These calculated values have been blurred a little, so none is exact

Within approximate HSE06, Mg on Hf's site in ferroelectric orthorhombic HfO2 (remark: the host may rearrange around Mg_Hf(+1); the host may rearrange around Mg_Hf(0)) is found to have a transition level below conduction band (+1/0) of 5.18 eV.